All values below are estimates from a machine-learned model of what the named method would give, not calculations or measurements. Some random noise has been added.

Based on surrogate r2SCAN, the film-substrate work of separation (including relaxation, with the impurity remaining on the surface where it is more stable) for the Sb(0001)/orthorhombic perovskite-structured LaGaO3(120) stack with Cl at a dose of 6.1e14 cm^-2 between the layers (remark: not checked against measurements) is estimated at 0.56 J/m2.
When the interface between TiN(001) and Fe2P-structured Pd2Si(11-21) containing a sheet density of 4.7e14 S atoms per cm² (remark: this method has passed no lab check, and failed one on pairs that react) is treated with surrogate r²SCAN+rVV10, the relaxed work of adhesion is 0.95 J/m2.
For Ta(110) on M′-fergusonite-structured YTaO4(010) with 3/4 ML of F trapped beneath the film (remark: not checked against measurements), surrogate r2SCAN gives the relaxed separation work as 0.5 J/m2.
According to surrogate r2SCAN, the relaxed separation work for N-terminated TaN(10-12) (tungsten carbide type) coated with Bi(0001), with a sheet density of 1.1e15 Cl atoms per cm² at the boundary (remark: not checked against measurements) equals 0.6 J/m2.
For a film of Bi(0001) on Fe2P-structured Pd2Si(0001) with 9.0 atoms/nm² of F at the interface (remark: not checked against measurements), the impurity-modified work of separation expected from surrogate r2SCAN is 0.26 J/m2.
For Cr(110) on TaN(110) (rock salt type) with 2.4 atoms of P per square nanometre where the two meet (remark: not checked against measurements), the surrogate r2SCAN interfacial work of separation (both surfaces relaxed, impurity retained by the one that binds it more strongly) is 3.7 J/m2.
We consider the Ba(110)/Co2Si-structured Ni2Si(210) boundary decorated with 0.57 ML of C (remark: not checked against measurements), for which the surrogate r2SCAN work of separation (relaxed separated slabs minus the joined interface, per unit area, with the impurity on its preferred side) is 2.04 J/m2.
The surrogate r2SCAN relaxed separation work for CoAl(110) on ZrO2(-111) (baddeleyite type) with 4.5 atoms/nm² of C between them (remark: not checked against measurements) is 0.7 J/m2.
At the surrogate r2SCAN level, the work of separation after relaxation for In(101)/Al-terminated 211 MAX-structured Ti2AlN(0001) with S at 2.9 atoms per nm² between film and substrate (remark: not checked against measurements) is about 0.46 J/m2.
Method: surrogate r2SCAN; property: film-substrate work of separation (including relaxation, with the impurity remaining on the surface where it is more stable); structure: Mg(0001)/rhombohedral MoB2-structured MoB2(10-14) with N at a coverage of 3/4 ML between film and substrate (remark: not checked against measurements); value: 2.1 J/m2.
